# A fitted model's guesses for real and hypothetical materials

We ran ML-r2SCAN with hybrid band edges on amorphous GaYO3 on GaN (remark: a learned potential made the glass; this method failed a lab check) and found that its electron barrier is 1.0 eV.

When the (10-10) surface plane of Zn3InGa3 (P63/mmc) is calculated with ML-RPBE, the adsorption energy of H by RPBE is 0.4 eV.